Estimates, from a fitted model

For each compound: ML-estimated fundamental band gap [electronvolts]; ML-estimated high-frequency relative permittivity; ML-estimated thermal conductivity [W m⁻¹ K⁻¹]; ML-estimated static dielectric constant; ML-estimated Debye temperature [kelvin]
In3.72Ga0.28Se3 is 0.8 12.0 0.75 26 191
Cs2KCl6 is 3.2 2.67 0.60 6.2 135
BaFGeKO3 is 5.5 2.69 1.48 10 305
AsEuS4Sb is 1.5 7.6 0.89 20 214
Sr3N0.92O0.06Sb0.5Bi0.5 is 0.9 8.6 1.37 24 273
AgNb3O12Se2 is 3.0 4.73 1.44 29 351
NaFe0.8B0.2Mo2O8 is 2.2 3.96 2.19 10 349
Na4CN2O is 3.5 2.54 3.12 7.6 352
NaAs2.25Sb0.75H2O9 is 4.1 2.81 2.35 8.0 367
GeS5Sr3 is 3.1 4.81 1.18 11 277
SrHg0.2Cd0.8GeS4 is 3.1 5.1 0.88 11 247
Ga1.2Al0.8O3 is 5.9 3.35 9.8 11 688
Mo0.54W0.46S2 is 2.0 11.7 76 12 285
Cu2GeSe1.75S1.25 is 1.2 10.5 1.41 14 270
Mg3Ta0.4P1.6O8 is 6.1 2.67 3.47 7.3 600
AsOPrSr is 1.6 7.3 2.38 21 288
Gd2S6W is 1.7 8.3 1.74 17 256
rhombohedral K0.9Cs0.1BO2 [R-3c, No. 167] is 5.7 2.24 2.05 5.8 313
K2La2Se9V2 is 1.2 6.7 0.77 14 173
TcCl3.97Br0.03 is 1.5 4.47 1.75 5.0 179
CsCu2S6Te is 1.8 6.2 0.77 10 214
Cd5Si2Hg2TeO10 is 2.4 4.37 1.46 12 258
Cs2NiO2 is 2.7 3.14 1.33 7.9 160
Rb5AgGe2S7 is 2.8 3.75 0.52 7.8 175